- Ga2AlSb3 [I-4m2], carbon atom occupying an antimony lattice site (CSb): ML-hybrid DFT (HSE06) (remark: further charges may be stable) transition level above valence band (0/-1) 0.01 eV
- Rb3Ba6NpP2F13 [P4mm], (001) facet, from the bulk band edges: ML-hybrid DFT (HSE06) ionization potential 2.55 eV
- amorphous Si0.72Ta0.28O2.14: ML-DFT (r2SCAN) (remark: a learned potential made the glass) formation energy -2.92 eV/atom
- Sr0.5Pb0.5Zr0.5Hf0.5O3/SrTi0.25Ge0.75O3 on GdScO3(001): an ML model of a dielectric-dependent hybrid+SOC (remark: this method failed a lab check) electron barrier from the first layer into the second -0.94 eV
- Ca8PtAg2 [Cm]: ML-DFT (r2SCAN) resistivity at 300 K 34.6 μΩ cm
- MoCdAu [Amm2], (001) facet: ML-RPBE adsorption energy of H by RPBE 0.26 eV
- hexagonal MoC(10-10) grown on β-Mn-type Mo3Al2C(110): ML-r2SCAN+rVV10 (remark: this method failed a lab check) work of separation 4.57 J/m²
- Mn [Pm-3n], Mo in dilute solid solution: ML-DFT (r2SCAN) heat of solution from its element 0.28 eV
- CoAg [Pm-3m], (211) facet: ML-r2SCAN+rVV10 work function 4.44 eV
- Rb2HgF5 [C2/c]: ML-r2SCAN+rVV10 hole mass 5.9 m_e
- amorphous YSiScOxNy (Y:Si:Sc = 48:42:10, O:N = 73:27): ML-DFT (r2SCAN) (remark: a learned potential made the glass) formation energy -2.89 eV/atom
- amorphous Hf46Te31Ni16Ta7 oxide: ML-r2SCAN+rVV10 (remark: a learned potential made the glass) Young's modulus 89 GPa
- P63/mmc Mg(0001) on P312 SrGeTeO6(0001): ML-r2SCAN+rVV10 (remark: this method failed a lab check) work of separation 0.79 J/m²
- Nd2O2S [P-3m1], chlorine in an interstitial position (Cl_i): an ML model of the study of a defect (r2SCAN, against HSE06's band edges) (remark: further charges may be stable) defect's formation energy in mid-gap, under the growth that favours it 3.53 eV
- InSiPO6 [P312]: ML-DFT (r2SCAN) electronic permittivity by r2SCAN 3.45
- Pt [Fm-3m], dilute Ga solute: ML-DFT (r2SCAN) heat of solution from its element -1.84 eV
- La3NiSe4 [I-42d]: ML-DFT (r2SCAN) shear modulus 30.0 GPa
- Mg2Ti3O8 [P6_3mc], aluminum atom occupying a titanium lattice site (AlTi): ML-hybrid DFT (HSE06) (remark: further charges may be stable) transition level above valence band (0/-1) 1.09 eV
- tetragonal BaO2(001) grown on scheelite-type CaZnF4(112), lattice match 2: ML-r2SCAN+rVV10 (remark: this method failed a lab check) work of separation 0.61 J/m²
- C4H5BrN2S [Pca2_1], (010) facet: ML-DFT (r2SCAN) ionization potential 5.72 eV
- amorphous Al60Hf29La11 oxide: ML-r2SCAN with HSE06's shift (remark: a learned potential made the glass; this method failed a lab check) estimated Tauc gap 5.95 eV
- Cu3VS3Se [R3m]: ML-hybrid DFT (HSE06) electronic permittivity 6.22
- Ba2Mg(BO3)2 [C2/m], (100) facet: ML-DFT (r2SCAN) ionization potential 4.54 eV
- interface of In0.75Al0.1875Ga0.0625As with Al0.3125Ga0.6875As0.375Sb0.625 on a (001) GaP substrate: ML-HSE06+SOC (remark: this method failed a lab check) hole barrier from the first layer into the second -0.54 eV
- Y2ThSiON4 [I4/mcm]: ML-DFT (r2SCAN) bulk modulus 187 GPa
- Si3N4 [I-43d]: ML-DFT (r2SCAN) (remark: without LO-TO splitting) highest zone-center phonon frequency 1062 cm⁻¹
- NaNpI6 [C2/m]: ML-r2SCAN+rVV10 mean electron effective mass 3.3 electron masses
- amorphous Si56N28H16 at 2.361 g/cm³: ML-r2SCAN+rVV10 (remark: a learned potential made the glass) formation energy -0.38 eV/atom
- C12H9O3PNb [P1]: ML-r2SCAN+rVV10 mean electron effective mass 7.2 electron masses
- Tl2CuBr4 [P4/mmm]: ML-r2SCAN+rVV10 mean electron effective mass 7.0 electron masses
- Cd2TeS [I-42d]: ML-r2SCAN and r2SCAN+rVV10 static dielectric constant 10.0
- amorphous Si0.45Zr0.38Ti0.17O2: ML-r2SCAN+rVV10 (remark: a learned potential made the glass) density 3.65 g/cm³